Estimated by a model fitted to DFT

| formula | symmetry | system | method | Fermi-level-dependent binding energy at mid-gap [eV] |
|---|---|---|---|---|
| InGaZnO4 | P2/m | Be on In's site next to Zr on Zn's site, an ordered alloy | ML-HSE06 | 0.86 |